Estimates for ideal, clean interfaces

Formula	Theory	Remark	Work of separation [J/m^2]
Pm-3m ScRh₃(100)/R-3c LaAlO₃(01-12) junction	ML-estimated r²SCAN+rVV10	this method failed a lab check: work of separation	1.5
I4₁md NbAs(001)/P6₂22 NbGe₂(0001) junction	ML-estimated r²SCAN+rVV10	-	4.5
R-3m PtCoO₂(0001)/Fm-3m TiN(100) junction	ML-estimated r²SCAN+rVV10	-	3.8
P4₂/mnm MgF₂(100)/Fm-3m Cs₂GeF₆(110) junction	ML-estimated r²SCAN+rVV10	-	0.6
P6₃/mmc Mo₂GaC(0001)/Fm-3m Ir(100) junction	ML-estimated r²SCAN+rVV10	-	6.6
Ibam SiSe2(100) on F-43m CdSe(100)	ML-estimated r²SCAN+rVV10	-	0.2
R-3c Al2O3(01-12) on P-3m1 SrMg2N2(10-11)	ML-estimated r²SCAN+rVV10	-	1.6
Pnma Ni₂Si(001)/P6₃mc Ru₇B₃(10-10) junction	ML-estimated r²SCAN+rVV10	-	4.9
C2/m Ni₃Sn₄(001)/R32 Ni₃Se₂(01-12) junction	ML-estimated r²SCAN+rVV10	-	1.4
I4/mcm Ta₂Si(211)/I4/mmm Pt₂Si(101) junction	ML-estimated r²SCAN+rVV10	-	3.5
P6/mmm NbAu₂(10-10)/Cmcm ZrGe₂(010) junction	ML-estimated r²SCAN+rVV10	-	4.2
P6/mmm ScB₂(0001)/Fd-3m LaRu₂(100) junction	ML-estimated r²SCAN+rVV10	-	5.1
I4₁/amd MoB(001)/P6₃/mmc Zr₂N₂S(0001) junction	ML-estimated r²SCAN+rVV10	this method failed a lab check: work of separation	2.6
Fm-3m Cs₂TeCl₆(110)/Cmc2₁ BaMgF₄(010) junction	ML-estimated r²SCAN+rVV10	-	0.2
P4₂/mnm TaO₂(100)/Pm-3m PdCu₃(110) junction	ML-estimated r²SCAN+rVV10	-	1
P-6m2 ZrTe(11-20)/Im-3m Cr(100) junction	ML-estimated r²SCAN+rVV10	-	1.6
I4/mmm Pa(110) on P63/mmc V2AlC(10-10)	ML-estimated r²SCAN+rVV10	-	3.2
P6/mmm VB2(10-12) on P63/mmc MoTe2(0001)	ML-estimated r²SCAN+rVV10	this method failed a lab check: work of separation	1.1
Pm-3m Ba₃SnO(100)/C2/m CoGe(001) junction	ML-estimated r²SCAN+rVV10	-	2.1
Pmmn Cu₃Al(100)/Fm-3m Th(111) junction	ML-estimated r²SCAN+rVV10	-	2.8
Fm-3m LaMg₃(100)/Pnma CaTiO₃(100) junction	ML-estimated r²SCAN+rVV10	this method failed a lab check: work of separation	1.6
R-3 Y₆WO₁₂(01-12)/R-3m AgScO₂(01-12) junction	ML-estimated r²SCAN+rVV10	-	1.4
I4₁/amd YSi₂(001)/P-4m2 AlInAs₂(001) [zincblende (100)] junction	ML-estimated r²SCAN+rVV10	this method failed a lab check: work of separation	1.3
P63/mmc PtSb(10-10) on I-42m Cu2ZnGeSe4(101)	ML-estimated r²SCAN+rVV10	this method failed a lab check: work of separation	0.8